# Output of a DFT surrogate for materials that may not exist (not simulated directly)

C17H19N (P-1) was studied in ML-HSE06, where its estimated electronic band gap equals 4.05 eV.

rhombohedral Ge12 Hf4 Sc15 Si2 (R3m) was studied in ML-HSE06, where its estimated electronic band gap equals 0.00 eV.

Within ML-HSE06, orthorhombic Ag1 Ge3 Mg2 Sc2 (Pmm2) is found to have an estimated electronic band gap of 0.00 eV.

orthorhombic O10 Pb1 S1 Si2 Sr2 (Pnma) was studied in an ML model of an optimally tuned hybrid with spin-orbit coupling, where its estimated electronic band gap equals 6.82 eV.

monoclinic Au8 F21 Fr4 I7 (C2/c) was studied in ML-HSE06, where its estimated electronic band gap equals 2.06 eV.

orthorhombic C1 I12 Sc7 (Cmcm) was studied in ML-HSE06, where its estimated electronic band gap equals 0.10 eV.

Within ML-HSE06, orthorhombic As1 F48 N8 O16 Sb7 (Immm) is found to have an estimated electronic band gap of 5.43 eV.

rhombohedral Al2 Ba1 Pt1 (R-3m) was studied in ML-HSE06, where its estimated electronic band gap equals 0.00 eV.

rhombohedral Mn2 O8 Rb3 (R3m) was studied in ML-HSE06, where its estimated electronic band gap equals 0.88 eV.

triclinic F1 O1 S3 Zn3 (P-1) was studied in ML-HSE06, where its estimated electronic band gap equals 2.40 eV.

monoclinic I2 O5 (P21/m) was studied in ML-DD-r2SCANH, where its estimated electronic band gap equals 4.54 eV.

Within ML-HSE06, triclinic Al1 La8 O32 Y7 (P-1) is found to have an estimated electronic band gap of 5.07 eV.